amorphous Si57Al34Cu9 oxide | ML-r²SCAN with HSE06's shift (remark: a learned potential made the glass; this method failed a lab check) | predicted Tauc band gap: 5.1 eV